Estimated by a model fitted to DFT

We ran estimated r2SCAN+rVV10 on the P6_3/mmc Hf(10-11)/Pnma MoGe2(001) interface and found that its work of separation is 4.25 J/m².

When I41/a BaWO4(001) on P42/nmc ZrO2(001) is calculated with estimated r2SCAN+rVV10, the work of separation is 1.39 J/m².

When the Cmcm ZrGe2(001)/R-3m RbErS2(10-14) interface is calculated with estimated r2SCAN+rVV10 (remark: this method failed a lab check: work of separation), the work of separation is 0.66 J/m².

When the Pnma Ir2Si(010)/I4/mmm TiAl3(112) interface is calculated with estimated r2SCAN+rVV10, the work of separation is 4.54 J/m².

We ran estimated r2SCAN+rVV10 on the Pm-3m Ni3Si(100)/P-3m1 SiTe2(10-10) interface and found that its work of separation is 2.74 J/m².

We ran estimated r2SCAN+rVV10 on the Pm-3n Cr3Si(111)/P6_3/mmc La(0001) interface and found that its work of separation is 3.28 J/m².

We ran estimated r2SCAN+rVV10 on the Cmcm FeAl6(100)/R-3m PdCoO2(01-12) interface and found that its work of separation is 2.8 J/m².

When the P6_3/mmc Ti2InN(0001)/C2/c CaGa4O7(100) interface is calculated with estimated r2SCAN+rVV10 (remark: this method failed a lab check: work of separation), the work of separation is 3.74 J/m².

When I41/a HfGeO4(001) on Fd-3m Lu2Ti2O7(100) is calculated with estimated r2SCAN+rVV10, the work of separation is 2.12 J/m².

We ran estimated r2SCAN+rVV10 on the P6_322 Ni3N(0001)/I4_1md NbP(103) interface and found that its work of separation is 4.09 J/m².

When the P6_3/mmc Lu(10-10)/I4_1/a HfGeO4(001) interface is calculated with estimated r2SCAN+rVV10 (remark: this method failed a lab check: work of separation), the work of separation is 3.57 J/m².

When P-31c Ti6O(0001) on Pnma PdGe(101) is calculated with estimated r2SCAN+rVV10, the work of separation is 3.82 J/m².

We ran estimated r2SCAN+rVV10 on the F-43m AlP(110)/R-3m GaGeTe(0001) interface and found that its work of separation is 0.21 J/m².

When Im-3m Li(110) on I4/mmm TiGa3(112) is calculated with estimated r2SCAN+rVV10, the work of separation is 1.74 J/m².

We ran estimated r2SCAN+rVV10 on Pm-3m TmTl(100) on I41/amd Mg2NF(001) (remark: this method failed a lab check: work of separation) and found that its work of separation is 1.45 J/m².

We ran estimated r2SCAN+rVV10 on the Pnma MoGe2(001)/P6_3mc InN(11-20) interface (remark: this method failed a lab check: work of separation) and found that its work of separation is 2.48 J/m².

We ran estimated r2SCAN+rVV10 on the P6_3/mmc Cr2AlC(0001)/R-3m NaInSe2(10-11) interface (remark: this method failed a lab check: work of separation) and found that its work of separation is 2.28 J/m².

We ran estimated r2SCAN+rVV10 on the Pm-3m NbIr3(100)/I4/mmm TiAl3(101) interface and found that its work of separation is 5.14 J/m².

We ran estimated r2SCAN+rVV10 on the Pnma GeS(001)/Pnma Sr3GeO(100) interface and found that its work of separation is 1.18 J/m².

When the P4/mmm FePd(001)/P-42_1c Pd4S(100) interface is calculated with estimated r2SCAN+rVV10, the work of separation is 4.5 J/m².

When the Cmcm YGe3(021)/Fm-3m AgBr(110) interface is calculated with estimated r2SCAN+rVV10 (remark: this method failed a lab check: work of separation), the work of separation is 1.17 J/m².

We ran estimated r2SCAN+rVV10 on Fm-3m AgCl(110) on P-3m1 BaMg2As2(0001) and found that its work of separation is 1.25 J/m².

When Fm-3m Pt(100) on Cmcm Pd3Te2(010) is calculated with estimated r2SCAN+rVV10, the work of separation is 3.1 J/m².

We ran estimated r2SCAN+rVV10 on the Ibam SiSe2(110)/F-43m AlAs(110) interface and found that its work of separation is 0.26 J/m².